# Output of a DFT surrogate

Crystal & Symmetry & System & Method & Remark & Result \\
\hline
Sr0.5Pb0.5Zr0.25Ti0.75O3/KNbO3 on PrScO3(001) & - & - & an ML model of a dielectric-dependent hybrid + SOC & this method failed a lab check & ΔE_c (KNbO3 relative to Sr0.5Pb0.5Zr0.25Ti0.75O3) -0.58 eV \\
interface between Au(111) and SrHfO3(001) & - & - & ML-r²SCAN+rVV10 & this method failed a lab check & work of separation W_sep 0.90 J/m² \\
orthorhombic Zn2BaSb2 & Pnma, No. 62 & - & ML-HSEsol & - & estimated E_g 0.21 eV \\
rhombohedral ZnPdSrBa & R3m, No. 160 & - & ML-r²SCAN+rVV10 & - & plasma energy 3.05 eV \\
Li2ZrSe2S & Immm & Se vacancy & ML-r²SCAN with HSE06 band edges & further charges may be stable & acceptor level (0/-) above E_v 1.65 eV \\
glassy HfO2–Ta2O5 (73.4 mol% HfO2, 26.6 mol% Ta2O5) & - & - & ML-r²SCAN+rVV10 & a learned potential made the glass & density 8.76 g/cm3 \\
cubic Sr2ZnWO6 (strontium zinc tungstate) & Fm-3m, No. 225 & (100) slab, from the bulk band edges & ML-r²SCAN+U & - & IP 4.72 eV \\
rhombohedral DyKTe2 & R-3m, No. 166 & H interstitial & an ML model of the study of a defect (r²SCAN+rVV10, against HSE06's band edges) & further charges may be stable & defect formation energy at mid-gap under the most favorable growth conditions 1.90 eV \\
InN & F-43m & Mg on In's site & ML-HSE06 & further charges may be stable & acceptor level (0/-) above E_v 0.07 eV \\
CaSc2S4 & Cccm & Sc on S's site, in the growth that favours it most & ML-r²SCAN with HSE06 band edges & further charges may be stable & formation energy with the Fermi level at midgap 1.86 eV \\
amorphous Al0.6Sr0.4O1.3 on Ge7Sn & - & - & ML-r²SCAN with hybrid band edges & a learned potential made the glass; this method failed a lab check & conduction band discontinuity (Al0.6Sr0.4O1.3 relative to Ge7Sn) 3.06 eV \\
orthorhombic Ga2Rb3S4 & Pnma, No. 62 & - & ML-r²SCAN+rVV10 & - & modulus of elasticity in shear 12.0 GPa \\